Properties predicted by machine learning for known or invented materials

* MgIrAl2 in Fm-3m, (211) surface: ML-RPBE adsorption energy of atomic sulfur at the GGA-RPBE level -1.8 eV
* Na2ZnSiSe4 in I-42m: ML-HSE high-frequency dielectric constant 5.3
* Sr23Ca9O32 in P4/mmm, Sr and Ca on each other's sites, charge: 0: ML-r²SCAN formation energy of a close antisite pair -0.2 eV
* HgSn12Se24 in R-3, no. 148: ML-HSE estimated E_gap 0.0 eV
* amorphous Ge16P7Ni77: ML-r²SCAN (remark: a learned potential made the glass) ε(0) 16
* amorphous FeNiBC (atomic ratio Fe:Ni:B:C = 72:16:6:6): ML-r²SCAN (remark: a learned potential made the glass) density 7.7 g/cm³
* MoO2 in P42/mnm, neutral Mo vacancy, Mo-rich: ML-r²SCAN+U E_form 4.6 eV
* Cr2W3O12 in R-3, no. 148: ML-r²SCAN+U effective hole mass 28 m0
* stack of two CrAgP2Se6 monolayers: ML-r²SCAN+rVV10 (remark: this method failed a lab check) work of separation 0.26 J/m²
* amorphous TiN (atomic ratio Ti:N = 71:29): ML-r²SCAN (remark: a learned potential made the glass; the modulus is about 15% above a fully relaxed glass's) Young's modulus 177 GPa
* Al in Fm-3m, dilute Sb solute: ML-r²SCAN E_sol relative to the pure solute element 1.4 eV
* Rb5Ba4Nb4O16 in Cmmm, no. 65: ML-r²SCAN+rVV10 shear elastic modulus 28 GPa
* Cu with Sn in solid solution (700 K): ML-r²SCAN grain boundary segregation free energy -0.6 eV
* Be2GeN3 in Cmc2_1, no. 36, (010) surface: ML-r²SCAN surface energy per unit area 1.6 J/m²
* Cr6Zn7 in R-3m, (10-11) surface: ML-r²SCAN workfunction 4.2 eV
* C2/m Al2O3(100) on Fd-3m MgAl2O4(100), fit 3: ML-r²SCAN+rVV10 (remark: this method failed a lab check) work of separation 1.2 J/m²